Every entry in this file is a machine-learned estimate of what the listed functional would return, not a calculated or measured result. Some random noise has been added.

Within ML-estimated r2SCAN, the interfacial segregation energy for the CoSi2/Ge(110) interface with the Ti interstitial (remark: an idealized interface) comes to -3.60 eV.
The value we adopt for the ML-estimated HSE06 defect binding energy (pair and separate parts all uncharged, positive means bound) of Bi at a site normally held by As as a nearest neighbour of F substituting for As in AlAs (F-43m) is 0.4 eV.
With the ML-estimated HSE06 functional, the pair binding strength (energy by which the neutral pair lies below its separate neutral constituents) for silicon containing a single Be atom replacing Si and a single Mo interstitial as nearest neighbours works out to 2.2 eV.
Here the binding energy (neutral pair relative to its separate neutral parts, positive if bound) for the nearest-neighbour pair of a single Sr atom replacing Si and Li at a site normally held by Si in SiO2 (P3221) is given by ML-estimated HSE06 as about 4.60 eV.
